Estimated by a model fitted to DFT

Ni(001) on Pd2Si(10−11) (Fe2P structure)
functional: ML-r²SCAN+rVV10
remark: this method has passed no lab check, and failed one on pairs that react
interfacial cleavage energy: 3.45 J/m2